Properties predicted by machine learning

We ran ML-r2SCAN on Sr2CuScPO3 (space group P4/nmm) (remark: probably metallic, and in good metals electrons carry most of the heat) and found that its lower limit of lattice thermal conductivity is 1.12 W/mK. When Ni3RhGa4 (space group P4/mmm) is calculated with ML-r2SCAN, the elastic stiffness constant C13 is 168 GPa. We ran ML-r2SCAN on Cs3RbAu2Sb2 (space group Pm, no. 6) and found that its maximum polar LO phonon wavenumber is 180 1/cm. When CaPd2La5 (space group Immm, no. 71) is calculated with ML-r2SCAN, the ν is 0.324. When Ba3La3B3SbO13 (space group R-3, no. 148) is calculated with ML-r2SCAN, the highest zone-center longitudinal optical phonon frequency is 1268 1/cm. When CdCo2S3 (space group Cc, no. 9) is calculated with ML-r2SCAN+rVV10 and r2SCAN, the elastic stiffness constant C33 is 106 GPa. We ran ML-r2SCAN on MnNb12Ga3 (space group P4/mmm, no. 123) and found that its DOS at the Fermi level is 0.93 per eV per atom. When NbPb9In2 (space group P-6m2, no. 187) is calculated with ML-r2SCAN, the interband ε2 at 3 eV is 14.8. When Li2Pd5Si (space group Cmcm, no. 63) is calculated with ML-r2SCAN, the interband ε2 at 0.75 eV is 48.2. We ran ML-r2SCAN on SrSc5P3 (space group P6_3/mcm, no. 193) and found that its DOS at the Fermi level is 0.624 per eV per atom. We ran ML-r2SCAN on HfTi2Nb6Ga2Ge (space group Cm, no. 8) and found that its cohesive energy including spin-orbit coupling is 5.55 eV atom⁻¹. We ran ML-r2SCAN on Ba2Ti8Tl7Cr4Ge11 (space group Pmm2, no. 25) and found that its visible light transmittance of a 10 nm film is 22.2 %. We ran ML-r2SCAN shifted to the HSE06 gap on AcEr3H12 (space group C2/c, no. 15) and found that its photon energy at which the direct absorption coefficient reaches 10 μm⁻¹ is 2.96 eV. We ran ML-r2SCAN shifted to the HSE06 gap on Pb2MnUO8 (space group Cmmm) and found that its ideal solar cell efficiency for a 0.5 μm thick absorber with direct absorption only is 13.0 %. When Zr3H28Se22S5 (space group Pnma, no. 62) is calculated with ML-r2SCAN+rVV10, the predicted lowest direct energy gap with spin–orbit effects is 1.87 eV. When a Ni-on-In substitution (Ni_In) in In7GaP8 (space group F-43m, no. 216) (growth conditions giving the lowest defect formation energy) is calculated with ML-r2SCAN+rVV10 with HSE06 band edges (remark: further charges may be stable), the charge-state -1 formation energy (EF at the VB maximum) is 2.57 eV.